Approximate values from a learned model for possibly hypothetical materials

ML-r²SCAN run on Mo3La on amorphous HfO2 with 4.5 O/nm² between them (remark: a learned potential made the glass; this method failed a lab check) finished: effective work function = 3.45 eV
ML-r²SCAN+rVV10 run on amorphous zinc gallium indium oxide (Ga/(Zn+Ga+In) = 0.25, In/(Zn+Ga+In) = 0.23) (remark: a learned potential made the glass) finished: formation energy = -1.72 eV atom⁻¹
ML-HSE06 + SOC run on Si0.90625Ge0.03125Sn0.0625/ZnS0.375Te0.625 on Si0.5Ge0.5(001) (remark: this method failed a lab check) finished: Ec(ZnS₀.₃₇₅Te₀.₆₂₅) - Ec(Si₀.₉₀₆₂₅Ge₀.₀₃₁₂₅Sn₀.₀₆₂₅) = 0.57 eV
ML-r²SCAN+rVV10 run on Pm-3m Ni3Ge(110) on Fm-3m NaF(100) (remark: this method failed a lab check) finished: ideal work of separation (W_sep) = 0.73 J m⁻²